Formula & Symmetry & Theory & Maximum plasma frequency [eV] \\
\hline
Ca$_{3}$U$_{2}$Ti$_{27}$Be$_{26}$Rh$_{3}$ & P$\bar{3}$m1 & ML-r²SCAN & 2.24 \\
Ba$_{8}$La$_{6}$Zn$_{2}$SiPd$_{3}$ & P6$_{3}$/mmc & ML-r²SCAN & 1.63 \\
PdCuAg4 & C2/m & ML-r²SCAN & 7.76 \\
Mo$_{4}$Ti$_{2}$In$_{3}$ & C2/m & ML-r²SCAN & 2.76 \\
Mg$_{14}$Zn$_{2}$Co$_{2}$Bi$_{21}$Sb$_{3}$Ir$_{14}$ & Cmmm & ML-r²SCAN & 3.06 \\
La$_{2}$AgPd$_{3}$Ge$_{4}$ & P$\bar{4}$m2 & ML-r²SCAN & 5.22 \\
Ti$_{3}$V$_{3}$Ge$_{2}$ & R32 & ML-r²SCAN & 2.60 \\
Rh$_{3}$Sn$_{4}$ & C2/m & ML-r²SCAN & 5.43 \\
ZrBe2AgB6Rh5 & I-42m & ML-r²SCAN & 3.76 \\
Nd2Ir7B3 & P6/mmm & ML-r²SCAN & 3.46 \\
Pm$_{12}$Sm$_{3}$Si$_{11}$B$_{12}$ & R3m & ML-r²SCAN & 2.24 \\
AlInRh & Pmm2 & ML-r²SCAN & 6.07 \\
HoRe$_{2}$Si$_{2}$ & I4/mmm & ML-r²SCAN & 5.02 \\
Mn$_{4}$In$_{11}$ & P$\bar{1}$ & ML-r²SCAN & 3.40 \\
GdNpSi4Ru2Rh3 & I4/mmm & ML-r²SCAN & 3.60 \\
La$_{2}$Ta$_{6}$TiCu$_{3}$ & P2$_{1}$2$_{1}$2$_{1}$ & ML-r²SCAN & 2.65 \\